# A fitted model's guesses for real and hypothetical materials

We ran ML-r2SCANh on Li2AlBSe4 (I-4) (remark: without LO-TO splitting) and found that its highest zone-center phonon is 542 cm⁻¹. When Li4Tl2CN4Cl2 (Cmmm) is calculated with ML-r²SCAN (remark: without LO-TO splitting), the highest zone-center phonon is 2035 cm⁻¹.